# Output of a DFT surrogate for real and hypothetical materials

ML-r2SCAN+rVV10 with HSE06 band edges predicts that Na(110) on Al2O3(100) (β-gallia structure) has a Φ_Bn of 1.17 eV.
ML-r2SCAN+rVV10 predicts that single-layer WSe2 on a Ga(010) electrode has a work per unit area to rigidly separate the interface of 0.42 J/m^2.
ML-r2SCAN+U predicts that orthorhombic Pb(VO)2(PO4)2 (Pbam, No. 55) has an electron effective mass of 5.8 m_e.
ML-HSE06 gives triclinic AgC2N2H4S (P-1, No. 2) an estimated energy gap of 4.24 eV.
ML-HSE06 predicts that 55.7SiO2-30.7TiO2-13.6La2O3 glass (mol%) (remark: a learned potential made the glass) has an estimated E_gap (incl. tail states) of 4.73 eV.
ML-r2SCAN+rVV10 predicts that the (111) facet of monoclinic HfTe2I2 (C2/m, No. 12) has an E_surf of 0.20 J/m^2.
ML-r2SCAN gives the (112) facet of orthorhombic Tm4PtGe3 (Pmm2, No. 25) a meta-GGA (r2SCAN) adsorption energy for *H of -0.69 eV.
ML-r2SCAN+rVV10 predicts that monoclinic Lu4I5 (C2/m, No. 12) has an estimated energy gap of 0.43 eV.
ML-HSE06+SOC predicts that the In0.125Ga0.875As0.125P0.875/GaAs0.625Sb0.375 heterojunction, coherently strained to (110)-oriented Ge (remark: this method failed a lab check) has a band offset CBM(GaAs0.625Sb0.375) − CBM(In0.125Ga0.875As0.125P0.875) of -0.12 eV.
ML-r2SCAN+rVV10 with HSE06 band edges predicts that the hexagonal WN(10-12)/6H SiC(0001)B interface (remark: this method failed a lab check) has a Φ_Bn of 0.92 eV.
ML-r2SCAN predicts that amorphous Al65La26Ni9 (remark: a learned potential made the glass) has a formation energy of -0.30 eV atom⁻¹.
an ML model of a dielectric-dependent hybrid+SOC gives the β-Al0.75In0.5Ga0.75O3/β-Al0.75In0.25GaO3 heterojunction, coherently strained to (010)-oriented β-Al0.25In0.25Ga1.5O3 (remark: this method failed a lab check) a band offset CBM(β-Al0.75In0.25GaO3) − CBM(β-Al0.75In0.5Ga0.75O3) of 0.52 eV.